Estimates for ideal, clean interfaces

{"formula": "R-3m B13C2(01-12) on P63mc ZnO(11-20)", "xc": "estimated r²SCAN+rVV10", "remark": "this method failed a lab check: work of separation", "work of separation [J/m²]": 3.6}